Machine-learning estimates, not calculations

At the surrogate r²SCAN+rVV10 level, NbAs2(10-1) [C2/m] on top of AuSn(10-10) [P63/mmc] shows a work per unit area to separate the interface into two free surfaces of 1.3 J/m^2.
At the surrogate r²SCAN+rVV10 level, Immm Nb3B4(001) on Cmcm Ca3VN3(100) (remark: this method failed a lab check: work of separation) shows a work per unit area to separate the interface into two free surfaces of 1.26 J/m^2.
According to surrogate r²SCAN+rVV10, RbSmS2(0001) [R-3m] on top of Th2N2Te(101) [I4/mmm] has a work per unit area to separate the interface into two free surfaces of 0.8 J/m^2.
At the surrogate r²SCAN+rVV10 level, a NiAl(110) coating on CoSi(110) (remark: this method has passed no lab check, and failed one on pairs that react) shows a reversible work per unit area to separate the interface into two free surfaces of 2.79 J/m^2.
At the surrogate r²SCAN+rVV10 level, SrIn2O4(101) [Pnma] on top of HfSe2(0001) [P-3m1] shows a work per unit area to separate the interface into two free surfaces of 0.27 J/m^2.
At the surrogate r²SCAN+rVV10 level, V3Sb(110) [Pm-3n] on top of CsPbCl3(110) [Pm-3m] (remark: this method failed a lab check: work of separation) shows a work per unit area to separate the interface into two free surfaces of 1.67 J/m^2.
According to surrogate r²SCAN+rVV10, NdHg(111) [Pm-3m] on top of LaSn3(111) [Pm-3m] has a work per unit area to separate the interface into two free surfaces of 1.65 J/m^2.
According to surrogate r²SCAN+rVV10, Pbam Ca2SnO4(010) on P3121 GeO2(10-10) has a work per unit area to separate the interface into two free surfaces of 2.59 J/m^2.
At the surrogate r²SCAN+rVV10 level, ZrTe(11-20) [P-6m2] on top of BaSe(100) [Fm-3m] (remark: this method failed a lab check: work of separation) shows a work per unit area to separate the interface into two free surfaces of 0.51 J/m^2.
At the surrogate r²SCAN+rVV10 level, Pt2Ge(10-10) [P-62m] on top of YbSi2(11-21) [P6/mmm] shows a work per unit area to separate the interface into two free surfaces of 3.2 J/m^2.
At the surrogate r²SCAN+rVV10 level, Hf3Te2(001) [I4/mmm] on top of CdP2(100) [Pna21] (remark: this method failed a lab check: work of separation) shows a work per unit area to separate the interface into two free surfaces of 0.43 J/m^2.
At the surrogate r²SCAN+rVV10 level, Pt2Ge(10-11) [P-62m] on top of SrTl(110) [Pm-3m] shows a work per unit area to separate the interface into two free surfaces of 2.58 J/m^2.
According to surrogate r²SCAN+rVV10, P4/mbm V3B2(100) on Cmcm YSi(111) has a work per unit area to separate the interface into two free surfaces of 3.21 J/m^2.
At the surrogate r²SCAN+rVV10 level, HfRu(111) [Pm-3m] on top of LaRu2(111) [Fd-3m] shows a work per unit area to separate the interface into two free surfaces of 3.7 J/m^2.
According to surrogate r²SCAN+rVV10, Pt(110) [Fm-3m] on top of Pd2B(101) [Pnnm] has a work per unit area to separate the interface into two free surfaces of 4.07 J/m^2.
According to surrogate r²SCAN+rVV10, LaRu2(110) [Fd-3m] on top of YIr2(100) [Fd-3m] has a work per unit area to separate the interface into two free surfaces of 3.63 J/m^2.
At the surrogate r²SCAN+rVV10 level, Hf3Te2(001) [I4/mmm] on top of WC(10-10) [P-6m2] shows a work per unit area to separate the interface into two free surfaces of 0.6 J/m^2.
At the surrogate r²SCAN+rVV10 level, MnPt(110) [P4/mmm] on top of Co2Si(100) [Pnma] shows a work per unit area to separate the interface into two free surfaces of 4.27 J/m^2.
At the surrogate r²SCAN+rVV10 level, a Cu(001) coating on Sc2Si2O7(110) (remark: this method failed a lab check: a work of adhesion's change between two substrates) shows a reversible work per unit area to separate the interface into two free surfaces of 0.81 J/m^2.
According to surrogate r²SCAN+rVV10, I4/mmm Ba2SnO4(001) on I4/mmm Sr4P2O(001) has a work per unit area to separate the interface into two free surfaces of 0.84 J/m^2.
According to surrogate r²SCAN+rVV10, an Os(0001) coating on TaN-ended ε-TaN-structured TaN(0001) (remark: this method has passed no lab check, and failed one on pairs that react) has a reversible work per unit area to separate the interface into two free surfaces of 3.46 J/m^2.
At the surrogate r²SCAN+rVV10 level, Pnma SrH2(100) on P4/nmm WO3(001) shows a work per unit area to separate the interface into two free surfaces of 1.1 J/m^2.
According to surrogate r²SCAN+rVV10, P6/mmm TaB2(10-12) on P-3m1 Ag2F(01-11) has a work per unit area to separate the interface into two free surfaces of 3 J/m^2.
According to surrogate r²SCAN+rVV10, an Y(0001) coating on TiN(001) (remark: this method has passed no lab check, and failed one on pairs that react) has a reversible work per unit area to separate the interface into two free surfaces of 2.22 J/m^2.
According to surrogate r²SCAN+rVV10, P4/mbm Hf3Si2(110) on R-3m PtCoO2(0001) has a work per unit area to separate the interface into two free surfaces of 7.34 J/m^2.
At the surrogate r²SCAN+rVV10 level, SrMg(111) [Pm-3m] on top of Co(10-10) [P63/mmc] shows a work per unit area to separate the interface into two free surfaces of 2.66 J/m^2.
At the surrogate r²SCAN+rVV10 level, I4/m Ti5Se4(100) on F-43m BeS(100) (remark: this method failed a lab check: work of separation) shows a work per unit area to separate the interface into two free surfaces of 0.83 J/m^2.
At the surrogate r²SCAN+rVV10 level, HoRh(110) [Pm-3m] on top of Cu2S(100) [P43212] (remark: this method failed a lab check: work of separation) shows a work per unit area to separate the interface into two free surfaces of 2.16 J/m^2.
At the surrogate r²SCAN+rVV10 level, Fm-3m CaO(100) on I-42d CaGeN2(001) shows a work per unit area to separate the interface into two free surfaces of 0.97 J/m^2.
According to surrogate r²SCAN+rVV10, Ir(111) [Fm-3m] on top of Cu2GeTe3(010) [Imm2] has a work per unit area to separate the interface into two free surfaces of 2.23 J/m^2.
According to surrogate r²SCAN+rVV10, Rh(111) on AlN(11−20) (wurtzite structure) (remark: this method failed its lab check) has a reversible work per unit area to separate the interface into two free surfaces of 2.54 J/m^2.
According to surrogate r²SCAN+rVV10, TaB2(0001) [P6/mmm] on top of Zr2Ni(110) [I4/mcm] has a work per unit area to separate the interface into two free surfaces of 6.13 J/m^2.